Surrogate-model predictions

estimated r²SCAN+rVV10 predicts that the tetragonal Nb$_5$Te$_4$(110)/cubic LuS(100) interface has a W$_{sep}$ of 0.9 J/m^2.
estimated r²SCAN+rVV10 gives the orthorhombic YGe(010)/orthorhombic Fe$_3$C(010) interface a W$_{sep}$ of 3.24 J/m^2.
estimated r²SCAN+rVV10 predicts that the cubic ScAl$_3$(110)/rock-salt NiO(100) interface (remark: this method failed a lab check: work of separation) has a W$_{sep}$ of 1.53 J/m^2.
estimated r²SCAN+rVV10 predicts that the hexagonal Cd(10$\bar{1}$1)/hexagonal TaB$_2$(10$\bar{1}$2) interface has a W$_{sep}$ of 2.58 J/m^2.
estimated r²SCAN+rVV10 predicts that the monoclinic Pd$_5$B$_2$(100)/hexagonal ZrB$_2$(11$\bar{2}$0) interface has a W$_{sep}$ of 3.58 J/m^2.
estimated r²SCAN+rVV10 gives Fm-3m Co2MnGa(110) on Cmcm YSi(001) a W$_{sep}$ of 2.76 J/m^2.
estimated r²SCAN+rVV10 gives the body-centered tetragonal In(101)/MAX-phase Ti$_2$GaN(0001) interface a W$_{sep}$ of 3.12 J/m^2.
estimated r²SCAN+rVV10 predicts that P-3m1 SiTe2(01-11) on P6/mmm CoSn(20-21) has a W$_{sep}$ of 1.43 J/m^2.
estimated r²SCAN+rVV10 predicts that the hexagonal SrAg$_5$(0001)/β-Mn-type Mo$_3$Al$_2$C(100) interface has a W$_{sep}$ of 2.4 J/m^2.
estimated r²SCAN+rVV10 predicts that P-6m2 TaN(10-10) on F-43m CdSe(100) (remark: this method failed a lab check: work of separation) has a W$_{sep}$ of 0.44 J/m^2.
estimated r²SCAN+rVV10 gives the hexagonal NbB$_2$(10$\bar{1}$1)/orthorhombic Ag$_2$SiO$_3$(011) interface (remark: this method failed a lab check: work of separation) a W$_{sep}$ of 2.01 J/m^2.
estimated r²SCAN+rVV10 gives the β-W(100)/bcc V(110) interface a W$_{sep}$ of 6.04 J/m^2.